# ML estimates (not first-principles results)

Crystal	Space group	Theory	Remark	Result
TiSi	P213	ML-r2SCAN	-	vibrational free energy F_vib at T = 50 K 49.9 meV per atom
Ba3Bi3CdTe8	R-3m	ML-r2SCAN+rVV10	-	R at λ = 633 nm 42.7 %
CuMg12BS14	P1	ML-r2SCAN+rVV10	-	energy offset between the first and second valence bands 0.074 eV
La6Mg8Zr5Ga3	Pm	ML-r2SCAN	-	single-crystal elastic constant C33 83 GPa
NiB (010) on Cu2O (110)	-	ML-r2SCAN+rVV10 with HSE06 band edges	this method failed a lab check	hole barrier height 0.78 eV
Y6CSe5	C2/m	ML-r2SCAN	-	single-crystal elastic constant C12 45 GPa
NaMg(SO4)F	C2/c	ML-r2SCAN + spin-orbit coupling	-	spin-splitting parameter α of the valence band 0.0000 eV Å
CaZn(CO3)F2	Pbcm	ML-r2SCAN	-	hydrostatic pressure coefficient of the energy gap 38 meV/GPa
SrOPdPt	Amm2	ML-r2SCAN	-	bulk-to-shear modulus ratio 2.64
LaPd2GaGe	P4/nmm	ML-r2SCAN	-	bulk-to-shear modulus ratio 4.01
Ca4Mg3Sn3	Cmce	ML-r2SCAN	-	imaginary part of the dielectric constant due to interband transitions at 3 eV 13.1
Ta5Ni	Cmmm	ML-r2SCAN	-	average sound velocity 2.28 km s⁻¹